Estimates, from a fitted model

For each compound: ML-estimated bandgap [eV]; ML-estimated Debye temperature [K]; ML-estimated formation energy [eV atom⁻¹]; ML-estimated bulk modulus [gigapascals]; ML-estimated rigidity modulus [GPa]
As4Mg3S16Y2, 2.4 270 -0.90 33.5 17.5
AgGaHg2Se4 (I-42m), 0.59 170 -0.36 49.5 16.7
MnCoCr0.15Mo2.85O8, 1.3 450 -1.95 150 61
EuCu2SiS3.4Se0.6 (P3221), 2.4 280 -1.10 68 29.8
Rb2La0.9Ce0.1Cl5, 5.6 190 -2.53 19.3 9.2
BiFeO5V, 1.6 330 -1.89 68 37.6
Sn2SbS1.28O0.72I3, 1.6 140 -0.58 19.2 10.0
La6PbS10, 2.3 270 -2.23 70 33.4
Sr2ScSbO5.97Se0.03, 3.7 530 -3.04 161 88
LiNb3(RuO3)4, 1.1 470 -1.95 188 71
O4S4TiY4, 1.0 380 -3.03 96 45.7
Si0.25Ge0.75Te2, 0.50 160 -0.13 22.9 12.0
AgO7S2Ta (Cmc21), 3.7 310 -1.68 37.9 29.3
Mg3Se5Sn, 2.1 250 -1.10 41.9 22.5
CsTb2AgSe4, 1.7 200 -1.68 45.5 23.3
BaGeNaTe4Y, 1.3 180 -1.25 30.5 17.8
BaSb1.9As0.1, 0.36 180 -0.79 32.9 18.6
BaCd2P1.96As0.04, 1.3 270 -0.73 54 32.9
Ga1.9Al0.1O3 (R-3c), 5.3 620 -2.31 218 101
SrFe2As2O8, 2.5 380 -1.91 70 35.0
ClO15Te4V3, 2.3 320 -1.68 46.1 28.7
AgAl3As2S2, 2.2 310 -0.75 70 28.8
Ca3Co2S6, 1.2 310 -1.46 59 26.0
Be6MoO14Rb10, 3.5 270 -2.26 41.1 16.7
FeO8W3Zn (P63mc), 1.3 390 -1.92 177 67
As2Ge2Se, 1.1 240 -0.20 35.7 21.4
RbGdSe0.04S1.96, 3.7 250 -2.12 44.7 26.6
Rb1.25Sc0.145Al7.105Sn3.5Se15, 2.2 200 -0.93 23.8 14.4
Sr1.52La0.48FeSbO6, 2.1 480 -2.54 155 74
Ba0.8Sr0.2HfO3, 5.5 480 -3.72 163 103
As4Cd3O14Rb2 (P21), 3.9 310 -1.64 52 25.9
AlC3NSeOCl5, 3.9 170 -0.68 9.1 4.75